Surrogate-model predictions for possibly hypothetical materials:

ML-r2SCAN+rVV10 shifted to the HSE06 gap run on C5H5N6NaO (P21/c, no. 14) finished: predicted offset of the absorption onset above the band gap = 0.066 eV
ML-r2SCAN shifted to the HSE06 gap run on Mn4Ge7 (P-4c2) finished: predicted offset of the absorption onset above the band gap = 0.196 eV
ML-r2SCAN+rVV10 shifted to the HSE06 gap run on CsTlSiTeS2 (C2/m) finished: predicted offset of the absorption onset above the band gap = 0.290 eV
ML-r2SCAN+U shifted to the HSE06 gap run on Na2MnO2 (P-3m1) finished: predicted offset of the absorption onset above the band gap = 0.401 eV
ML-r2SCAN shifted to the HSE06 gap run on TlMoO4Cl (C2/m, no. 12) finished: predicted offset of the absorption onset above the band gap = 0.232 eV
ML-r2SCAN shifted to the HSE06 gap run on Sr2MnN3 (Cmce, no. 64) finished: predicted offset of the absorption onset above the band gap = 0.107 eV
ML-r2SCAN+rVV10 shifted to the HSE06 gap run on Na2SrCa3In2I12 (C2/m, no. 12) finished: predicted offset of the absorption onset above the band gap = 0.185 eV
ML-r2SCAN shifted to the HSE06 gap run on Na2MnSi2Te6 (C2/m) finished: predicted offset of the absorption onset above the band gap = 0.202 eV
ML-r2SCAN+rVV10 shifted to the HSE06 gap run on B2H2BrN3Co (P21/c, no. 14) finished: predicted offset of the absorption onset above the band gap = 0.117 eV
ML-r2SCAN shifted to the HSE06 gap run on YTl2BiF8 (P-4m2, no. 115) finished: predicted offset of the absorption onset above the band gap = 0.194 eV
ML-r2SCAN+rVV10 shifted to the HSE06 gap run on TaNbTl6S8 (Pm) finished: predicted offset of the absorption onset above the band gap = 0.245 eV
ML-r2SCAN+rVV10 shifted to the HSE06 gap run on Zn2As2Se6 (R-3, no. 148) finished: predicted offset of the absorption onset above the band gap = 0.408 eV